Surrogate-model predictions

According to surrogate r²SCAN+rVV10, Im-3m V(100) on P21/m TaS3(10-1) has an ideal work of separation of 3.4 J/m2.

According to surrogate r²SCAN+rVV10, fcc Cu(100)/tetragonal ZnSnAs2(100) (remark: this method failed a lab check: work of separation) has an ideal work of separation of 1.9 J/m2.

According to surrogate r²SCAN+rVV10, Pnma Ca2Si(100) on R-3c Ga2O3(0001) has an ideal work of separation of 2.5 J/m2.

According to surrogate r²SCAN+rVV10, Fd-3m Ti2C(100) on Pm-3m Ti3AlN(110) has an ideal work of separation of 3.9 J/m2.

According to surrogate r²SCAN+rVV10, trigonal ZrTe2(0001)/A-Nd2O3(01-11) (remark: this method failed a lab check: work of separation) has an ideal work of separation of 0.5 J/m2.

At the surrogate r²SCAN+rVV10 level, P42/mnm RuO2(101) on P63/mmc Ti3AlC2(0001) shows an ideal work of separation of 5.7 J/m2.

According to surrogate r²SCAN+rVV10, the Y2SiO5(001)–Nb(110) interface (remark: this method failed a lab check: a work of adhesion's change between two substrates) has an ideal work of separation of 1.4 J/m2.

At the surrogate r²SCAN+rVV10 level, sillenite-type Bi12SiO20(100)/t-ZrO2(001) shows an ideal work of separation of 1.4 J/m2.

According to surrogate r²SCAN+rVV10, Fm-3m Ir(100) on Pbam Y4C5(010) has an ideal work of separation of 4.5 J/m2.

At the surrogate r²SCAN+rVV10 level, cubic Fe(110)/tetragonal V3B2(201) shows an ideal work of separation of 5.5 J/m2.

At the surrogate r²SCAN+rVV10 level, hexagonal ScB2(11-20)/trigonal SrMg2As2(10-11) (remark: this method failed a lab check: work of separation) shows an ideal work of separation of 1.4 J/m2.

According to surrogate r²SCAN+rVV10, P-3m1 Ta2C(10-10) on Fd-3m ZnCr2O4(111) (remark: this method failed a lab check: work of separation) has an ideal work of separation of 3.6 J/m2.

At the surrogate r²SCAN+rVV10 level, antiferroelectric PbZrO3(001)/orthorhombic BaZnOS(010) shows an ideal work of separation of 0.7 J/m2.

According to surrogate r²SCAN+rVV10, cubic Cs2PtCl6(111)/hexagonal YSF(0001) has an ideal work of separation of 0.4 J/m2.

At the surrogate r²SCAN+rVV10 level, β-DyH2(111)/WC-type ZrTe(10-10) shows an ideal work of separation of 1.1 J/m2.

According to surrogate r²SCAN+rVV10, orthorhombic CuSe2(010)/monoclinic BiSe2(100) (remark: this method failed a lab check: work of separation) has an ideal work of separation of 0.4 J/m2.

At the surrogate r²SCAN+rVV10 level, Im-3m Ta(110) on P-3m1 Pd3P2S8(0001) (remark: this method failed a lab check: work of separation) shows an ideal work of separation of 1.8 J/m2.

At the surrogate r²SCAN+rVV10 level, the Sr-ended SrZrO3(010)–Pb(001) interface (remark: this method failed a lab check: a work of adhesion's change between two substrates) shows an ideal work of separation of 0.6 J/m2.

At the surrogate r²SCAN+rVV10 level, B1 ErAs(100)/tetragonal Zr2Ni(211) shows an ideal work of separation of 2.3 J/m2.

According to surrogate r²SCAN+rVV10, cubic InSb(111)A/trigonal CaMg2Bi2(0001) has an ideal work of separation of 0.9 J/m2.

According to surrogate r²SCAN+rVV10, tetragonal Na2HgO2(110)/orthorhombic GeS(100) has an ideal work of separation of 0.4 J/m2.

At the surrogate r²SCAN+rVV10 level, tetragonal MnGa(001)/rhombohedral RbDyS2(10-11) (remark: this method failed a lab check: work of separation) shows an ideal work of separation of 1.2 J/m2.

At the surrogate r²SCAN+rVV10 level, the WSi2(110)–Nb(110) interface (remark: this method has passed no lab check, and failed one on pairs that react) shows an ideal work of separation of 4.7 J/m2.

According to surrogate r²SCAN+rVV10, P-4m2 AlGaAs2(100) [zincblende (110)] on I4/mmm Bi2O2Se(112) has an ideal work of separation of 1 J/m2.